| Compound | Symmetry | Case | Theory | Remark | Result |
|---|---|---|---|---|---|
| F12MnV2 | P-1 | (011) slab, from the bulk band edges | ML-HSE06 | - | ionization energy 9.71 eV |
| Cu2F8LiSi | P-1 | - | ML-r2SCAN | without LO-TO splitting | highest-frequency Γ mode without LO–TO splitting 751 cm^-1 |
| SrZn2As2(0001) deposited on TiO2(100) (P4_2/mnm) | - | - | ML-r2SCAN+rVV10 | this method failed a lab check | interface separation energy 0.47 J m⁻² |
| crystalline RuW/a-ZrO2 gate stack | - | - | ML-r2SCAN | a learned potential made the glass; this method failed a lab check | effective metal work function 4.14 eV |
| C8NbTi7 | Fm-3m | Nb_Ti + Ti_Nb antisite pair, charge: 0 | ML-r2SCAN | - | defect formation energy E_form of a closely spaced antisite pair 0.04 eV |
| O4PY | P-4m2 | (110) slab | ML-r2SCAN | - | ionization energy 7.33 eV |
| S4TeZr | I-4 | - | ML-HSE06 | - | predicted band-gap energy 1.62 eV |
| AlGaAs2(001)–Ni2P interface | - | - | ML-r2SCAN with HSE06 band edges | this method failed a lab check | n-type Schottky barrier 1.02 eV |
| P-62m TaN(11-20) on P4/nmm Ba2OTe(001) | - | - | ML-r2SCAN+rVV10 with HSE06 band edges | this method failed a lab check | n-type Schottky barrier 2.24 eV |
| amorphous AlSe (atomic ratio Al:Se = 30:70) | - | - | ML-r2SCAN+rVV10 | a learned potential made the glass | Young's modulus E 25.2 GPa |
| cubic CdS(111)A contacted by TaB(111) | - | - | ML-r2SCAN+rVV10 with HSE06 band edges | this method failed a lab check | n-type Schottky barrier 0.29 eV |
| K2Nb3F9 | C2/m | - | ML-r2SCAN+rVV10 | - | predicted band-gap energy 1.60 eV |
| InO5OsRbSn | C2/m | - | ML-HSE06 | - | predicted band-gap energy 1.55 eV |
| Ba5Si2N6 | P212121 | interstitial N | ML-HSE06 | further charges may be stable | (0/-1) level relative to the valence band maximum 1.55 eV |
| amorphous tin tungsten phosphorus oxide (W/(Sn+W+P) = 0.18, P/(Sn+W+P) = 0.17) | - | - | ML-r2SCAN+rVV10 | a learned potential made the glass | ρ 5.72 g/cm3 |
| Sc2Te3 | P2/m | - | ML-r2SCAN+rVV10 | - | bulk modulus K 39.1 GPa |